Estimates for ideal, clean interfaces

crystal, functional, remark, result
MgBe2N2(0001) (P-3m1) on a Ba5Nb4O15(0001) (P-3m1) substrate, ML-predicted r2SCAN+rVV10, -, work of interfacial separation 0.87 J/m2
interface between Pt(001) and C40-type VSi2(11−21), ML-predicted r2SCAN+rVV10, "this method has passed no lab check, and failed one on pairs that react", work of separation (WoS) 4.82 J/m2